Surrogate-model predictions

[surrogate HSE06] monoclinic HfO2, S on O's site next to interstitial Cr (remark: shallow levels aren't counted): +5/+3 level, VBM-referenced = 1.4 eV
[estimated HSE06] α-quartz SiO2, Be on the Si sublattice with the C interstitial as its nearest neighbour (remark: shallow levels aren't counted): ε(+1/0) above the valence band maximum = 2.85 eV